# ML estimates for known or invented materials (not simulated directly)

[ML-r2SCAN] Am4ON3 (Pm-3m): interband contribution to ε_2 at 1.5 eV = 5.07
[ML-r2SCAN] Sc3SnC (Pm-3m, #221): interband contribution to ε_2 at 1.5 eV = 18.9
[ML-r2SCAN] Ti3Fe5Si2P10 (R-3m): interband contribution to ε_2 at 1.5 eV = 21.4
[ML-r2SCAN] Ni3Hf2 (P4/mmm): interband contribution to ε_2 at 1.5 eV = 15.8
[ML-r2SCAN] Mg5RuPt4 (P4/mmm, #123): interband contribution to ε_2 at 1.5 eV = 23.9
[ML-r2SCAN] Zr12Ga3Mo3N10 (Cmcm): interband contribution to ε_2 at 1.5 eV = 27.2
[ML-r2SCAN] V12CuAl3 (Pmmm): interband contribution to ε_2 at 1.5 eV = 36.9
[ML-r2SCAN] Sr3Ca3Zn4Si4Au4 (Pm): interband contribution to ε_2 at 1.5 eV = 15.2
[ML-r2SCAN] Zn2Ni5La (I4/mmm, #139): interband contribution to ε_2 at 1.5 eV = 34.1
[ML-r2SCAN+rVV10] Mn3Te3As7 (Cmcm): interband contribution to ε_2 at 1.5 eV = 22.1
[ML-r2SCAN] Y4Sc5Mn3In20 (P4/mmm, #123): interband contribution to ε_2 at 1.5 eV = 30.5
[ML-r2SCAN] Y4CrRuC3N3 (Fm-3m, #225): interband contribution to ε_2 at 1.5 eV = 12.5
[ML-r2SCAN] BaAg5 (P6/mmm, #191): interband contribution to ε_2 at 1.5 eV = 13.2
[ML-r2SCAN] ZrO2Ag (P4/mmm): interband contribution to ε_2 at 1.5 eV = 0.84
[ML-r2SCAN] Ca2AlO3 (Immm, #71): interband contribution to ε_2 at 1.5 eV = 1.07
[ML-r2SCAN] Ni5CuAl4 (P4/mmm, #123): interband contribution to ε_2 at 1.5 eV = 13.9
[ML-r2SCAN] Hf2InSb (R-3m): interband contribution to ε_2 at 1.5 eV = 22.7
[ML-r2SCAN+rVV10] SrBiSe2 (R-3m, #166): interband contribution to ε_2 at 1.5 eV = 1.16
[ML-r2SCAN] Mo2TcSi (P42/mmc, #131): interband contribution to ε_2 at 1.5 eV = 34.1
[ML-r2SCAN] TiMnFe11 (C2/m, #12): interband contribution to ε_2 at 1.5 eV = 28.0
[ML-r2SCAN] La8Pd (I4/mmm, #139): interband contribution to ε_2 at 1.5 eV = 33.4
[ML-r2SCAN] YTi4Cr3Ga3Co3 (Pmn21, #31): interband contribution to ε_2 at 1.5 eV = 29.1
[ML-r2SCAN] Y6Ti4Al12Pt3W3 (Cc, #9): interband contribution to ε_2 at 1.5 eV = 28.2
[ML-r2SCAN] Ga3ZnN (Pm-3m, #221): interband contribution to ε_2 at 1.5 eV = 34.8
[ML-r2SCAN] Sr3V2As4 (Imma, #74): interband contribution to ε_2 at 1.5 eV = 6.8
[ML-r2SCAN] Ca3LaSn12 (P4/mmm, #123): interband contribution to ε_2 at 1.5 eV = 39.6
[ML-r2SCAN] Ca2Mg3ZnTi4 (P-4m2, #115): interband contribution to ε_2 at 1.5 eV = 26.4
[ML-r2SCAN+rVV10] MgSiPRu2S (P-3m1, #164): interband contribution to ε_2 at 1.5 eV = 10.2
[ML-r2SCAN] TiRu5Al4 (P4/mmm, #123): interband contribution to ε_2 at 1.5 eV = 5.87
[ML-r2SCAN] CaRh4Al8 (I4/mmm, #139): interband contribution to ε_2 at 1.5 eV = 16.1
[ML-r2SCAN] MnNiIrGa (I-4m2, #119): interband contribution to ε_2 at 1.5 eV = 37.6
[ML-r2SCAN] Mg6SiGe2IrRh2 (P-3m1): interband contribution to ε_2 at 1.5 eV = 17.4